Surrogate-model predictions

{"formula": "cubic SiC2N4 (110)/fluorite ThO2 (110) interface", "xc": "estimated r²SCAN+rVV10", "separation work [J/m²]": 0.66}